Neural-network predictions for materials that may not exist (not first-principles results).

* hexagonal Fe2Rh(11-21) surface (P6/mmm): ML-r2SCAN+rVV10 work function 4.4 eV
* Sr6Si5N2 (P2/m), (001) surface: ML-r²SCAN work function 2.6 eV
* orthorhombic HfMoN2(1 0 1) surface (Pmmn): ML-r²SCAN work function 3.6 eV
* monoclinic KO5Pb4(1 3 1) surface (C2/m): ML-r2SCAN+rVV10 work function 4.0 eV